A fitted model's guesses for real and hypothetical materials:

1. TlInSe2 (211) [I4/mcm]/CuGaTe2 (103) [I-42d] interface: ML-r2SCAN+rVV10 (remark: this method failed a lab check) ideal work of separation (W_sep) 0.6 J/m2
2. yttrium sulfofluoride (space group P4/nmm, no. 129), F and S on each other's sites, charge: 0: ML-DFT (r2SCAN) energy required to interchange two atoms on nearby lattice sites 2.2 eV
3. GeTe (11-20) [R3m] with a SrS (100) [Fm-3m] overlayer: ML-r2SCAN+rVV10 with HSE06 band edges valence band offset (SrS relative to GeTe) -1.5 eV
4. TlNa2SnCl8 (space group P-1): ML-r2SCAN+rVV10 predicted bandgap 1.3 eV
5. Y4Zr4O5N4I6 (space group Immm, no. 71): ML-r2SCAN+rVV10 bulk elastic modulus 45 GPa
6. β-AlGaO3/β-Al0.75In0.5Ga0.75O3 (substrate: β-AlGaO3(−201)): an ML model of a dielectric-dependent hybrid with spin–orbit coupling (remark: this method failed a lab check) conduction band offset (β-Al0.75In0.5Ga0.75O3 relative to β-AlGaO3) -0.8 eV
7. Fm-3m NiSi2(110) on Pnma CaSnO3(100): ML-r2SCAN+rVV10 (remark: this method failed a lab check) ideal work of separation (W_sep) 1.9 J/m2
8. In2O3 (110) [Ia-3] with a Ge (100) [Fd-3m] overlayer, lattice match 2: ML-r2SCAN+rVV10 with HSE06 band edges valence band offset (Ge relative to In2O3) 3.0 eV
9. Ca2Al4SiNiPt4 (space group Cm, no. 8): ML-DFT (r2SCAN) bulk elastic modulus 115 GPa
10. stack of two LuHCl monolayers: ML-r2SCAN+rVV10 (remark: this method failed a lab check) work of adhesion (W_ad) 0.24 J/m2
11. BiGaO3/LaGa0.75In0.25O3 (substrate: La0.5Y0.5ScO3(001)): an ML model of a dielectric-dependent hybrid with spin–orbit coupling (remark: this method failed a lab check) conduction band offset (LaGa0.75In0.25O3 relative to BiGaO3) 1.4 eV
12. non-crystalline Si0.6B0.22La0.1Ca0.08O1.76: ML-r2SCAN with HSE06's shift (remark: a learned potential made the glass; this method failed a lab check) predicted Tauc-plot optical bandgap 6.7 eV
13. 1L-arsenene/Au (110): ML-r2SCAN+rVV10 unrelaxed W_sep 1.0 J/m2
14. non-crystalline Ge0.07Si0.6Te0.33: ML-r2SCAN+rVV10 (remark: a learned potential made the glass) density ρ 3.9 g/cm³
15. DyRh3B2 (space group P6/mmm): ML-DFT (r2SCAN) ω_p 4.9 eV
16. Ca2SeO (space group Pmn21), at 300 K: ML-r2SCAN+rVV10 lattice thermal conductivity κ_pure of isotopically pure material 4 W/m-K